All values below are estimates from a machine-learned model of what the named method would give, not calculations or measurements. Some random noise has been added.

ML-estimated HSE06 | the first-neighbour pair formed by substitutional P on the Si site and a single vanadium atom replacing Ge in SiGe (remark: all defects neutral) | defect-defect binding energy | about 1.1 eV
As for the Li interstitial at the interface of ZrCr2 (relaxed from COD 1524738) on Si(001) (remark: an idealized interface), the interfacial segregation energy (energy at the preferred interface site, taking the semiconductor interior as zero) with ML-estimated r2SCAN comes out at -0.9 eV.
Note that the ML-estimated r2SCAN film-substrate work of separation (including relaxation, with the impurity remaining on the surface where it is more stable) for Co(0001) bonded to Sn-ended SrSnO3(010) (orthorhombic perovskite structure) with 0.65 ML of Zr in between (remark: not checked against measurements) is 4.6 J/m2.
ML-estimated HSE06 complex binding energy (sum of the two neutral formation energies minus that of the neutral pair) for a complex of an interstitial Ta atom and the F_P substitutional defect at nearest-neighbour separation in InP (F-43m): 2.42 eV.
Method: ML-estimated HSE06; property: neutral-pair binding energy; structure: Bi on the Se sublattice adjacent to the Re-on-W substitution in WSe2 (P63/mmc); value: 0.97 eV.
With ML-estimated HSE06, the pair stabilization energy (energy saved by combining two neutral defects into a neutral complex) for one Cd atom in place of a host Ge atom adjacent to Co on the Ge sublattice in SiGe (F-43m) is 0.39 eV.
The ML-estimated HSE06 result for the association energy (energy released on pairing, with all species neutral) of a substitutional Bi atom and substitutional Sn on the Ge site in adjacent positions in the Ge lattice is 0.5 eV.
The value we adopt for the ML-estimated r2SCAN+rVV10 relaxed work of separation (cost per unit area of detaching the film, with the impurity on the more favourable face) of the CuZn(110)/Pd2Si(10-11) (Fe2P structure) interface after the addition of 3.5e14 atoms/cm² of C (remark: this method has passed no lab check, and failed one on pairs that react) is 2.6 J/m2.
ML-estimated HSE06 predicts the neutral-pair binding energy for the V_O defect as a nearest neighbour of a vacancy left by a missing Ti atom in rutile TiO2 to be 4.88 eV.
Our ML-estimated r2SCAN+rVV10 estimate of the relaxed work of adhesion for the Cu(111)/corundum-type In2O3(01-12) interface after the addition of Mn at a dose of 1.3e15 cm^-2 (remark: this method failed a lab check: a work of adhesion's change between two substrates) is 2.6 J/m2.
Using ML-estimated HSE06, we find that the pair binding strength (energy by which the neutral pair lies below its separate neutral constituents) for an interstitial Nb atom and an extra Cu atom between lattice sites in adjacent positions in the 4H-SiC lattice is 1.4 eV.
Method: ML-estimated r2SCAN; property: bulk-to-interface transfer energy (dopant energy at the best interface site minus that in the semiconductor); structure: Cr at an interstitial site sitting between the Cr film and the Si(001) surface (remark: an idealized interface); value: about -2.54 eV.
Next is a complex of B at an interstitial site and Nb on the Ga sublattice at nearest-neighbour separation in GaP (remark: all defects neutral), where ML-estimated HSE06 puts the defect-pair binding energy at about 1.6 eV.
What does ML-estimated HSE06 give for the trapping energy (energy released when the neutral cluster binds one more neutral interstitial) of the complex formed when interstitial Na joins the dopant-decorated vacancy TeV in germanium? about 1.5 eV.
We consider the Nb(110)-on-Mo2C(111) (ζ-Fe2N structure) interface carrying 1.3e15 N atoms per square centimetre (remark: this method has passed no lab check, and failed one on pairs that react), for which the ML-estimated r2SCAN+rVV10 relaxed adhesion energy (work per area to split the interface, minimized over which surface keeps the impurity) is 1.49 J/m2.
ML-estimated HSE06 binding energy for the nearest-neighbour configuration of one F atom in place of a host Si atom and substitutional Ag on the Si site in SiGe (F-43m) (remark: all defects neutral): 1.2 eV.
In this work, the pair binding energy (neutral charge states, negative if unbound) for a vacant Cd site adjacent to a single Ta atom replacing Cd in CdTe at the ML-estimated HSE06 level is 1.72 eV.
For the attachment energy (one extra neutral interstitial joining a neutral cluster, positive if bound) of interstitial O bound to a vacancy with three P on neighbouring lattice sites in germanium, ML-estimated HSE06 yields 1.4 eV.
